ML-r²SCAN gives Zr7Nb3Al2Ir3Pt3 [R3] an interband contribution to ε_2 at 1.5 eV of 30. ML-r²SCAN gives BaIn4Sn2Pd3Rh6 [I4mm] an interband contribution to ε_2 at 1.5 eV of 26. ML-r²SCAN gives YMg7Si2Ir4 [R-3m] an interband contribution to ε_2 at 1.5 eV of 20. ML-r²SCAN predicts that ZrCu4In6 [I-42m] has an interband contribution to ε_2 at 1.5 eV of 40. ML-r²SCAN predicts that VPt8Mo4 [R-3m] has an interband contribution to ε_2 at 1.5 eV of 44. ML-r²SCAN predicts that Tb4NiP8Pt3 [P-6m2] has an interband contribution to ε_2 at 1.5 eV of 16. ML-r²SCAN predicts that Rb2Ca2Eu2Si3S5 [Immm] has an interband contribution to ε_2 at 1.5 eV of 2.1. ML-r²SCAN gives La3Sc16Al9Ge2Au8 [C2/m] an interband contribution to ε_2 at 1.5 eV of 26. ML-r²SCAN predicts that La2FePt4Sb3 [P-4m2] has an interband contribution to ε_2 at 1.5 eV of 20. ML-r2SCAN+rVV10 predicts that SrAgAs2 [Fmm2] has an interband contribution to ε_2 at 1.5 eV of 9. ML-r²SCAN predicts that Sr2MgRuSi [P4/mmm] has an interband contribution to ε_2 at 1.5 eV of 12. ML-r²SCAN gives MgAgZn11 [C2/m] an interband contribution to ε_2 at 1.5 eV of 43. ML-r²SCAN gives LaMnRhSi2 [I-4m2] an interband contribution to ε_2 at 1.5 eV of 22. ML-r²SCAN predicts that Y3MnN4 [P21/m] has an interband contribution to ε_2 at 1.5 eV of 5.8. ML-r²SCAN gives Y6Mg6Zn3In3Ga [P-6] an interband contribution to ε_2 at 1.5 eV of 29. ML-r2SCAN+rVV10 predicts that nickel bismuthide [P63/mmc] has an interband contribution to ε_2 at 1.5 eV of 21. ML-r²SCAN gives Ni4CuPt [C2/m] an interband contribution to ε_2 at 1.5 eV of 30. ML-r²SCAN predicts that Sc4Pd2Zn5 [P2/m] has an interband contribution to ε_2 at 1.5 eV of 20. ML-r²SCAN gives RhAg2Au8 [C2/m] an interband contribution to ε_2 at 1.5 eV of 22. ML-r2SCAN+rVV10 predicts that RhZrAg4 [P21/c] has an interband contribution to ε_2 at 1.5 eV of 24. ML-r²SCAN predicts that Sc3Ru3La4 [Fm-3m] has an interband contribution to ε_2 at 1.5 eV of 28. ML-r²SCAN gives ZrFePtPd [F-43m] an interband contribution to ε_2 at 1.5 eV of 23. ML-r²SCAN gives Ba4MnZnPt2Pb2 [I4/mmm] an interband contribution to ε_2 at 1.5 eV of 17. ML-r2SCAN+rVV10 gives AlAsTe4 [P2/m] an interband contribution to ε_2 at 1.5 eV of 12. ML-r²SCAN predicts that BaY2Mg3 [P4/mmm] has an interband contribution to ε_2 at 1.5 eV of 17. ML-r²SCAN gives La3Pt4As7 [C2/m] an interband contribution to ε_2 at 1.5 eV of 19. ML-r²SCAN predicts that La3Zn9Ir6Rh2 [C2/m] has an interband contribution to ε_2 at 1.5 eV of 32. ML-r²SCAN predicts that Zr4Pd3 [R-3m] has an interband contribution to ε_2 at 1.5 eV of 25. ML-r²SCAN gives Sc2TiAuN [P4/mmm] an interband contribution to ε_2 at 1.5 eV of 17. ML-r²SCAN gives La2MnBiSb3Ir4 [P-4m2] an interband contribution to ε_2 at 1.5 eV of 19. ML-r²SCAN predicts that Sr3LaIr2 [C2/m] has an interband contribution to ε_2 at 1.5 eV of 15. ML-r²SCAN gives Al2Sb12Te6AsSe4 [I4mm] an interband contribution to ε_2 at 1.5 eV of 39.